Surrogate-model predictions for possibly hypothetical materials (not calculations):

- Pm-3m LaB6(111) on Pn-3m Cu2O(110): ML-r²SCAN+rVV10 with HSE06 band edges (remark: this method failed a lab check) electron injection barrier 0.8 eV
- amorphous As11Si7S61Sb21: an ML model of a learned potential ρ 3.3 g/cm3
- Zr₃PdC in Cmcm, No. 63: ML-r2SCAN E_form -0.7 eV per atom
- MnMoO₄ (manganese molybdate) in C2/c, No. 15, (113̄) slab, from the bulk band edges: ML-r2SCAN valence band maximum below the vacuum level 6.5 eV
- KGaSe₂ in Pna2₁, No. 33: ML-r2SCAN B0 24 GPa
- LaB6 on Ga2AsP(001): ML-r2SCAN energy per unit interface area 1.1 J m⁻²
- Ni₉O₈F₂(112) surface in P4̄m2, No. 115: ML-r2SCAN surface energy per unit area 1.3 J m⁻²
- Ta₂Fe₆C(100) surface in Cmmm, No. 65: ML-r2SCAN E_vac − EF 4.6 eV
- C₁₀H₁₁BrO₃ in Cc, No. 9: ML-r²SCAN+rVV10 B0 12 GPa
- I-42d CuInS2(110) on P212121 Ag2GeO3(001): ML-r²SCAN+rVV10 with HSE06 band edges barrier height for holes going from CuInS₂ to Ag₂GeO₃ 0.5 eV
- YAP (yttrium orthoaluminate), (121) slab: ML-r2SCAN valence band maximum below the vacuum level 6.7 eV
- Zn₅CN₂(112̄1) surface in P3, No. 143: ML-r2SCAN E_vac − EF 4.2 eV